Estimates, from a fitted model

For each compound: ML-estimated energy gap [eV]; ML-estimated volume per atom [Å³]; ML-estimated bulk modulus [gigapascals]; ML-estimated static dielectric constant; ML-estimated energy of formation [eV/atom]
Ca<sub>2</sub>CuO<sub>2</sub>F<sub>2</sub> | 2.21 12.5 98 11 -2.96
Cs<sub>2</sub>Hf<sub>0.04</sub>Te<sub>0.96</sub>I<sub>6</sub> | 1.49 44 12.8 9 -0.90
BaFCl<sub>0.41</sub>Br<sub>0.59</sub> | 6.99 24 44.4 8 -3.55
Sm2Ge2O7 (space group P41212) | 5.05 13.4 137 12 -2.90
LaMgO<sub>3</sub> | 4.71 12.2 140 24 -3.31
AlN<sub>0.93</sub>As<sub>0.07</sub> | 5.02 11.1 192 10 -1.54
Zn<sub>4</sub>CdTe<sub>4</sub>S | 2.04 27 54 10 -0.63
K2B2S6.58Se0.42 | 2.97 23 17.8 7.0 -0.76
SrTmAgS<sub>3</sub> | 2.69 23 61 14 -1.84
InAs<sub>0.97</sub>P<sub>0.03</sub> (space group P6<sub>3</sub>mc) | 0.45 28 59 15 -0.31
Sr<sub>0.3</sub>Ca<sub>0.7</sub>Be<sub>3</sub>O<sub>4</sub> | 6.83 9.8 132 9 -3.11
K2ZrCuTe4 (space group Fddd) | 1.07 33 19.7 12 -0.93
Ba<sub>3</sub>FeSe<sub>4</sub>Cl | 1.34 30 37.3 13 -1.88
Cs<sub>0.71</sub>K<sub>0.29</sub>Ag<sub>2</sub>PS<sub>4</sub> | 2.99 24 38.2 9 -0.62
In<sub>1.57</sub>Ga<sub>0.43</sub>HgS<sub>4</sub> | 1.93 22 70 16 -0.65
Mg<sub>0.96</sub>Zn<sub>0.04</sub>GeN<sub>2</sub> | 4.05 11.8 161 9 -0.78